Q: What does ML-DFT (r2SCAN) give for Ge–As–Se glass (16 at.% Ge, 6 at.% As and 78 at.% Se) (remark: a learned potential made the glass)?
A: The static dielectric constant is 8.2.

Q: What does ML-DFT (r2SCAN) give for Ge–As–Se glass (43 at.% Ge, 24 at.% As and 33 at.% Se) (remark: a learned potential made the glass)?
A: The static dielectric constant is 19.2.

Task: estimate the ML-DFT (r2SCAN) result for HfAlON glass (21.2 at.% Hf, 20.3 at.% Al, 29.8 at.% O and 28.7 at.% N) (remark: a learned potential made the glass).
Answer: static dielectric constant 17.2

Task: estimate the ML-DFT (r2SCAN) result for YAlON glass (24.8 at.% Y, 16.6 at.% Al, 51.6 at.% O and 7 at.% N) (remark: a learned potential made the glass).
Answer: static dielectric constant 15.3

Q: What does ML-DFT (r2SCAN) give for germanium tin indium gallium oxide glass (Sn/(Ge+Sn+In+Ga) = 0.21, In/(Ge+Sn+In+Ga) = 0.16, Ga/(Ge+Sn+In+Ga) = 0.14) (remark: a learned potential made the glass)?
A: The static dielectric constant is 10.8.

Q: What does ML-DFT (r2SCAN) give for Sn–Te–Se glass (30 at.% Sn, 48 at.% Te and 22 at.% Se) (remark: a learned potential made the glass)?
A: The static dielectric constant is 33.2.

Task: estimate the ML-DFT (r2SCAN) result for tantalum tungsten oxide glass (W/(Ta+W) = 0.22) (remark: a learned potential made the glass).
Answer: static dielectric constant 17.5

Q: What does ML-DFT (r2SCAN) give for silicon calcium phosphorus oxide glass (Ca/(Si+Ca+P) = 0.32, P/(Si+Ca+P) = 0.26) (remark: a learned potential made the glass)?
A: The static dielectric constant is 6.58.